Estimates from a network trained on simulations for materials that may not exist (not simulated directly):

Calculations on amorphous SrO-Al2O3-TeO2 (molar ratio 59.8:14.9:25.3) with ML-r2SCAN (remark: a learned potential made the glass) yield an estimated gap with tail states of 3.21 eV. Calculations on amorphous SiO2-Al2O3-Sc2O3-MgO (molar ratio 57.9:15.7:10.1:16.4) with ML-r2SCAN (remark: a learned potential made the glass) yield an estimated gap with tail states of 4.32 eV. Calculations on amorphous Te24Ge7Se69 with ML-r2SCAN+D3 (remark: a learned potential made the glass) yield an estimated gap without tail states of 1.29 eV. With ML-r2SCAN, we obtain for amorphous La78Si22 oxide (remark: a learned potential made the glass) an estimated gap with tail states of 4.10 eV. Calculations on amorphous Mg58Si33Ta9 oxide with ML-r2SCAN (remark: a learned potential made the glass) yield an estimated gap with tail states of 4.17 eV. With ML-r2SCAN, we obtain for amorphous Sc2O3-SiO2-Ta2O5 (molar ratio 28.6:57.1:14.3) (remark: a learned potential made the glass) an estimated gap with tail states of 4.03 eV. With ML-HSE06, we obtain for amorphous Si52Mg43N5 oxide (remark: a learned potential made the glass) an estimated gap with tail states of 5.15 eV. With ML-r2SCAN, we obtain for amorphous MgO-SiO2-La2O3 (molar ratio 53.1:44.9:2) (remark: a learned potential made the glass) an estimated gap with tail states of 4.25 eV. With ML-r2SCAN, we obtain for amorphous SiO2-SrO-MgO (molar ratio 57:36:7) (remark: a learned potential made the glass) an estimated gap with tail states of 4.32 eV. Calculations on amorphous Ge20Si16Se64 with ML-HSE06 (remark: a learned potential made the glass) yield an estimated gap without tail states of 2.42 eV. Calculations on amorphous Al2O3/TiO2-doped SiO2 (3.6 mol% Al2O3 and 3.1 mol% TiO2) with ML-HSE06 (remark: a learned potential made the glass) yield an estimated gap with tail states of 5.34 eV. With ML-r2SCAN+D3, we obtain for amorphous Te38Si9Se53 (remark: a learned potential made the glass) an estimated gap without tail states of 1.26 eV. Calculations on amorphous Sc2O3-doped SiO2 (2.6 mol% Sc2O3) with ML-HSE06 (remark: a learned potential made the glass) yield an estimated gap with tail states of 6.26 eV. Calculations on amorphous SiO2-La2O3-Ta2O5 (molar ratio 85.7:10.3:4) with ML-r2SCAN (remark: a learned potential made the glass) yield an estimated gap with tail states of 4.34 eV. Calculations on amorphous Si58Al29Ta13 oxynitride with 24% N with ML-r2SCAN (remark: a learned potential made the glass) yield an estimated gap with tail states of 2.90 eV. Calculations on amorphous As44Se24Ga15Te11Si6 with ML-HSE06 (remark: a learned potential made the glass) yield an estimated gap without tail states of 1.81 eV. With ML-r2SCAN, we obtain for amorphous SiO2-Al2O3-Sc2O3-Y2O3 (molar ratio 52.9:25:12.5:9.6) (remark: a learned potential made the glass) an estimated gap with tail states of 4.41 eV. Calculations on amorphous Te71Si12Ge11Ga6 with ML-HSE06 (remark: a learned potential made the glass) yield an estimated gap without tail states of 1.39 eV. With ML-r2SCAN+D3, we obtain for amorphous Se42Ge34Sb18Si6 (remark: a learned potential made the glass) an estimated gap without tail states of 1.27 eV. With ML-r2SCAN+D3, we obtain for amorphous As64Ge27S9 (remark: a learned potential made the glass) an estimated gap without tail states of 1.32 eV. With ML-r2SCAN+D3, we obtain for amorphous Se71Si24As5 (remark: a learned potential made the glass) an estimated gap without tail states of 2.14 eV. Calculations on amorphous Ge51As49 with ML-HSE06 (remark: a learned potential made the glass) yield an estimated gap without tail states of 1.59 eV. Calculations on amorphous S95Sr5 oxide with ML-r2SCAN (remark: a learned potential made the glass) yield an estimated gap with tail states of 4.01 eV. Calculations on amorphous Ge19Se33Sb48 with ML-HSE06 (remark: a learned potential made the glass) yield an estimated gap without tail states of 1.38 eV.